# ML estimates for known or invented materials

Crystal & Symmetry & Case & Functional & Remark & Result \\
\hline
CaPtO$_3$ (calcium platinum oxide) & P6$_3$mc, hexagonal & - & ML-DFT-r2SCAN & - & electronic permittivity 4.98 \\
intermetallic Hf$_5$Mn$_3$Ni$_{70}$Ag$_2$ & P4/mmm, tetragonal & - & ML-DFT-r2SCAN & - & plasma frequency 3.28 eV \\
amorphous Se$_{40}$B$_{38}$Ga$_{22}$ & - & - & ML-r2SCAN+rVV10 & a learned potential made the glass & Young's modulus 60 GPa \\
Sc$_3$GdO$_6$ (scandium gadolinium oxide) & R$\bar{3}$, rhombohedral & (02$\bar{2}$1)-oriented surface & ML-RPBE & - & adsorption energy of CH3 by RPBE 1.18 eV \\
Pt$_2$P$_8$IF$_{23}$ & Cm, monoclinic & - & ML-HSE06+D3 & - & estimated band gap 3.16 eV \\
amorphous Si$_{0.52}$Y$_{0.42}$B$_{0.06}$O$_{0.6}$N$_{0.77}$ & - & - & ML-r2SCAN+rVV10 & a learned potential made the glass & Young's modulus 130 GPa \\
AlIr(OH)$_6$ & Pbcn, orthorhombic & - & ML-DFT-r2SCAN & - & mean lattice thermal conductivity with one isotope of each element at 300 K by the Boltzmann equation in r2SCAN 11.9 W/(m K) \\
intermetallic La$_6$AgIn$_2$ & P$\bar{6}$2m, hexagonal & - & ML-DFT-r2SCAN & - & energy of formation -0.36 eV/atom \\
HoMnGe & Pnma & (001) surface & ML-DFT-r2SCAN & - & work function 3.36 eV \\
Mn$_4$Fe$_2$Co$_{12}$Ge$_6$C$_3$ & I4/mmm, tetragonal & - & ML-DFT-r2SCAN & - & energy of formation -0.05 eV/atom \\
amorphous Si0.8Ga0.2O1.63N0.18 on 3C-SiC & - & - & ML-r2SCAN with hybrid band edges & a learned potential made the glass; this method failed a lab check & electron barrier 2.75 eV \\
P-3m1 La2O2Se(01-11) on I4/mcm SrS2(112) & - & - & ML-r2SCAN+rVV10 & this method failed a lab check & work of separation 0.73 J/m² \\
TiNb$_4$C$_4$ (titanium niobium carbide) & C2/m, monoclinic & (201)-oriented surface & ML-DFT-r2SCAN & - & work function 3.51 eV \\
Ta$_2$TiAl$_{14}$Sb$_2$S$_2$(21$\bar{3}$7) surface & R$\bar{3}$m, rhombohedral & - & an ML model of the study of adsorption in HSE06+D4 (starting from r2SCAN's structures) & - & adsorption energy of CO by HSE06+D4 -1.64 eV \\
BaErIr$_2$C$_4$N$_4$(105) surface & I4/mmm, tetragonal & - & ML-DFT-r2SCAN & - & surface energy 0.79 J/m2 \\
YNi$_7$O$_{12}$ (yttrium nickel oxide) & Im$\bar{3}$, cubic & - & ML-r2SCAN+U & - & energy of formation -1.35 eV/atom \\
Re3O4 & Immm & - & ML-r2SCAN, quasi-harmonic to first order & - & mean linear thermal expansion at 300 K by r2SCAN 3.6 10⁻⁶/K \\
PbSi$_3$/amorphous zirconia interface & - & - & ML-DFT-r2SCAN & a learned potential made the glass & unrelaxed work of separation 1.04 J/m² \\
C$_5$H$_5$CuN$_3$O$_5$ & I$\bar{4}$2d, tetragonal & - & ML-r2SCAN+rVV10 & without LO-TO splitting & top optical phonon 3448 cm-1 \\
Sr$_2$GaRuO$_6$ (strontium gallium ruthenium oxide) & C2/m, monoclinic & - & ML-r2SCAN, with HSE06's ε∞ & - & static permittivity 24.2 \\
Al$_8$Mo$_{21}$Se$_3$O$_{48}$ & Cc, monoclinic & - & ML-r2SCAN+U & without LO-TO splitting & top optical phonon 802 cm-1 \\
Al$_4$Ga$_4$SiGe$_3$O$_{20}$ & P2$_1$/c, monoclinic & - & ML-DFT-r2SCAN & - & mean electron mass 0.38 m_e \\
tetragonal tantalum arsenide (001)/cubic hafnium oxide (110) & - & - & ML-r2SCAN+rVV10 & this method failed a lab check & work of separation 2.48 J/m² \\
GaAl$_4$Sb$_5$ (gallium aluminum antimonide) & Imm2, orthorhombic & C on the Sb site & ML-r2SCAN+rVV10 with HSE06 band edges & further charges may be stable & transition level above valence band (0/-1) 0.03 eV \\
bismuth oxyiodide monolayer in contact with arsenic(01$\bar{1}$2) & - & - & ML-r2SCAN+rVV10 with HSE06 band edges & this method failed a lab check & electron barrier -0.21 eV \\
amorphous S$_{51}$Sb$_{28}$Ge$_{21}$ & - & - & an ML model of a learned potential & - & density 3.92 g/cm³ \\
cubic zirconium nitride (100)/rhombohedral aluminum fluoride (0001) contact & - & - & ML-r2SCAN+rVV10 with HSE06 band edges & this method failed a lab check & electron barrier 2.37 eV \\
C19H11NO2 & Pc & - & ML-r2SCAN+rVV10 & - & hole mass 6.1 m_e \\
Ba$_4$Zr$_3$SiO$_{12}$ & P4/mmm, tetragonal & - & ML-DD-r2SCANH with spin-orbit coupling & - & estimated band gap 5.16 eV \\
Pnma HfSi(001) on Fm-3m KH(110) & - & - & ML-r2SCAN+rVV10 with HSE06 band edges & this method failed a lab check & electron barrier 1.03 eV \\
Bi$_2$Sc$_4$N$_3$ (bismuth scandium nitride) & P$\bar{3}$m1, trigonal & - & ML-DFT-r2SCAN & - & plasma frequency 4.28 eV \\
NaK$_2$PSe$_4$(001) surface & I$\bar{4}$2m, tetragonal & from the bulk band edges & ML-DFT-HSE06 & - & ionization energy 5.30 eV \\